# Output of a DFT surrogate for known or invented materials

| compound | theory | remark | Young's modulus [GPa] |
|---|---|---|---|
| amorphous indium-germanium-arsenic-tellurium (25 at.% In, 11 at.% Ge, 13 at.% As and 51 at.% Te) | ML-r2SCAN+rVV10 | a learned potential made the glass | 26.7 |
| amorphous germanium-arsenic-tellurium-sulfur (4 at.% Ge, 31 at.% As, 49 at.% Te and 16 at.% S) | ML-r2SCAN+rVV10 | a learned potential made the glass | 18.7 |
| a-Ta20.4Ge9.6O70.1 | ML-r2SCAN+rVV10 | a learned potential made the glass | 81 |
| amorphous germanium-arsenic-tellurium-selenium (19 at.% Ge, 51 at.% As, 15 at.% Te and 15 at.% Se) | ML-r2SCAN+rVV10 | a learned potential made the glass | 26.5 |
| amorphous germanium-tellurium (52 at.% Ge and 48 at.% Te) | ML-r2SCAN+rVV10 | a learned potential made the glass | 31.3 |
| amorphous Si88Sn9B3 oxide | ML-r2SCAN+rVV10 | a learned potential made the glass | 65 |
| a-Ta24.2Y6.1O69.7 | ML-r2SCAN+rVV10 | a learned potential made the glass | 94 |
| amorphous tin-germanium-selenium (6 at.% Sn, 30 at.% Ge and 64 at.% Se) | ML-r2SCAN+rVV10 | a learned potential made the glass | 18.0 |
| amorphous Al72Sr28 oxynitride with 42% N | ML-r2SCAN+rVV10 | a learned potential made the glass | 123 |
| a-Si20.2Al12.1Ti8.1O29.8N29.8 | ML-r2SCAN+rVV10 | a learned potential made the glass | 165 |
| amorphous Hf51Y22Ti14La13 oxynitride with 50% N | ML-r2SCAN+rVV10 | a learned potential made the glass | 129 |
| a-In11.8Ga8.8Ge8.5Sn7.7O63.2 | ML-r2SCAN+rVV10 | a learned potential made the glass | 106 |
| amorphous Si<sub>0.65</sub>B<sub>0.14</sub>Y<sub>0.11</sub>Zr<sub>0.1</sub>O<sub>1.875</sub> | ML-r2SCAN+rVV10 | a learned potential made the glass | 64 |
| a-Zn19.8Zr17.4In3.2O59.5 | ML-r2SCAN+rVV10 | a learned potential made the glass | 114 |
| amorphous Ge32Sb24Se27S17 | ML-r2SCAN+rVV10 | a learned potential made the glass | 28.9 |
| amorphous Hf66Si23Al11 oxide | ML-r2SCAN+rVV10 | a learned potential made the glass | 126 |